Learned estimates of DFT results for known or invented materials (not simulated directly)

[ML-r²SCAN] cubic Zr3Au [Pm-3n, No. 223]: bulk modulus K = 124 GPa
[ML-r²SCAN] orthorhombic Ba4Ca2Cd2HgF18 [P212121, No. 19], temperature: 300: κ_L (avg., isotopically pure, 300 K, r2SCAN-BTE) = 0.89 W m⁻¹ K⁻¹
[ML-r²SCAN] fcc Au, platinum dissolved at low concentration: dissolution energy from the elemental solute = 0.05 eV
[ML-r2SCAN+rVV10] Ga2SnS [I-42d], neutral S vacancy, S-rich: defect formation enthalpy ΔH_f = 3.10 eV
[ML-r²SCAN] orthorhombic Ge3AsN3 [Pnma, No. 62], temperature: 300: κ_L (avg., isotopically pure, 300 K, r2SCAN-BTE) = 38 W m⁻¹ K⁻¹
[ML-r²SCAN] orthorhombic SrCaAgZn [Amm2, No. 38]: direction-averaged coefficient of linear thermal expansion (CLTE) at 300 K = 19.2 ppm/°C
[ML-r2SCAN with HSE06's shift] glassy Ge25Sb12Se33Te30 (remark: a learned potential made the glass; this method failed a lab check): estimated optical band gap E_g from the Tauc plot = 0.91 eV
[ML-r2SCAN with HSE06's shift] amorphous Si60N31P9 oxide (remark: a learned potential made the glass; this method failed a lab check): estimated optical band gap E_g from the Tauc plot = 5.16 eV